## rhombohedral Ni2ThSnO6 (#146)
ML-r2SCAN+U results
bulk-to-shear modulus ratio: 2.4